| Formula | Space group | System | Functional | Remark | Result |
|---|---|---|---|---|---|
| hexagonal Sn3Y4 | P6_3/m | - | ML-DD-RSH-CAM with spin-orbit coupling | - | estimated band gap E_g 0.21 eV |
| monoclinic BaS3O8 | C2/c | (100) surface | ML-DFT-r2SCAN | - | IP 7.17 eV |
| orthorhombic B2SnO4 | Ama2 | (010) surface, from the bulk band edges | ML-DFT-HSE06 | - | IP 6.41 eV |
| β-Al0.25In0.25Ga1.5O3/β-Al0.75Ga1.25O3 on β-Al0.25In0.25Ga1.5O3(010) | - | - | an ML model of a dielectric-dependent hybrid + SOC | this method failed a lab check | E_c(β-Al0.75Ga1.25O3) - E_c(β-Al0.25In0.25Ga1.5O3) 0.73 eV |
| ZrV4W5 | P4/mmm | - | ML-DFT-r2SCAN | - | intraband plasma frequency 6.05 eV |
| GaSb (110)/Ca2Si (001) | - | - | ML-r²SCAN+rVV10 | this method failed a lab check | ideal work of separation 1.27 J/m² |
| C18H12N2O2Pt | P21/c | - | ML-DFT-HSE06 | - | estimated band gap E_g 2.63 eV |
| triclinic Sr24H24Cl2N8O4Pt | P-1 | - | ML-r²SCAN+rVV10 | - | estimated band gap E_g 2.11 eV |
| amorphous Al0.62Sr0.27Si0.11O1.42 | - | - | an ML model of a learned potential | - | density ρ 3.28 g cm⁻³ |
| Pb2ZnWO6 | Pnma | - | ML-DFT-r2SCAN | without LO-TO splitting | ω_max(Γ) 860 cm^-1 |
| Rb2FeTe3O12 | P-43m | - | ML-DFT-r2SCAN | - | direction-averaged coefficient of linear thermal expansion (CLTE) at room temperature 8.9 ppm/°C |
| orthorhombic TlMoO2F3 | Imma | - | ML-r²SCAN+rVV10 | - | ΔE_f -2.35 eV atom⁻¹ |